Output of a DFT surrogate for materials that may not exist

With ML-r²SCAN, we obtain for trigonal HfTi3SnO10 [P3, no. 143] (T/K = 300) a median v_g of heat-carrying phonons of 3.32 km s⁻¹.